Neural-network predictions (not first-principles results)

Formula	Method	Remark	Ev(In0.75Ga0.25As0.4375P0.5625) - Ev(In0.9375Ga0.0625As0.5P0.5) [eV]
In0.75Ga0.25As0.4375P0.5625/In0.9375Ga0.0625As0.5P0.5 heterojunction, (110) orientation, at the in-plane lattice constant of In0.5625Al0.4375As	ML-HSE06 with spin–orbit coupling	this method failed a lab check	-0.07